{"formula": "AuCa₂GdPd₅", "sg": "P4/mbm, tetragonal", "xc": "ML-DFT-r2SCAN", "luminous transmittance T_lum for a 10 nm thin film [%]": 29.4}
{"formula": "Sc₃Y", "sg": "Cmcm, orthorhombic", "xc": "ML-DFT-r2SCAN", "luminous transmittance T_lum for a 10 nm thin film [%]": 24.4}
{"formula": "CuLa₂Pt₃Sn₄", "sg": "P4̄m2, tetragonal", "xc": "ML-DFT-r2SCAN", "luminous transmittance T_lum for a 10 nm thin film [%]": 33.3}
{"formula": "Pr3Zr5V2B16", "sg": "P31m", "xc": "ML-DFT-r2SCAN", "luminous transmittance T_lum for a 10 nm thin film [%]": 24.7}
{"formula": "GeLa₂S", "sg": "I4₁/amd, tetragonal", "xc": "ML-r²SCAN+rVV10", "luminous transmittance T_lum for a 10 nm thin film [%]": 45.7}
{"formula": "Ir₄Y₃Zn₉Zr", "sg": "I4̄m2, tetragonal", "xc": "ML-DFT-r2SCAN", "luminous transmittance T_lum for a 10 nm thin film [%]": 24.1}
{"formula": "La₂PtSn₃", "sg": "Fmmm, orthorhombic", "xc": "ML-DFT-r2SCAN", "luminous transmittance T_lum for a 10 nm thin film [%]": 25.8}
{"formula": "NiPbRhSc", "sg": "F4̄3m, cubic", "xc": "ML-DFT-r2SCAN", "luminous transmittance T_lum for a 10 nm thin film [%]": 29.8}
{"formula": "Ba3Cu11", "sg": "Immm", "xc": "ML-DFT-r2SCAN", "luminous transmittance T_lum for a 10 nm thin film [%]": 36.4}
{"formula": "B2SnAs", "sg": "Pmn21", "xc": "ML-DFT-r2SCAN", "luminous transmittance T_lum for a 10 nm thin film [%]": 38.6}
{"formula": "Co₃Ga₂In₂La₅V₃", "sg": "Imm2, orthorhombic", "xc": "ML-DFT-r2SCAN", "luminous transmittance T_lum for a 10 nm thin film [%]": 20.4}
{"formula": "Ag₂Pd₃Rh₂", "sg": "C2/m, monoclinic", "xc": "ML-DFT-r2SCAN", "luminous transmittance T_lum for a 10 nm thin film [%]": 20.4}
{"formula": "In₂Sn₂Sr", "sg": "I4/mmm, tetragonal", "xc": "ML-DFT-r2SCAN", "luminous transmittance T_lum for a 10 nm thin film [%]": 16.3}
{"formula": "Al₅Br₂P₂Si", "sg": "P4/mbm, tetragonal", "xc": "ML-DFT-r2SCAN", "luminous transmittance T_lum for a 10 nm thin film [%]": 53.2}
{"formula": "NSi₃Ta₅", "sg": "P6₃/mcm, hexagonal", "xc": "ML-DFT-r2SCAN", "luminous transmittance T_lum for a 10 nm thin film [%]": 21.6}
{"formula": "BiLaO", "sg": "I4/mmm, tetragonal", "xc": "ML-r²SCAN+rVV10", "luminous transmittance T_lum for a 10 nm thin film [%]": 75.5}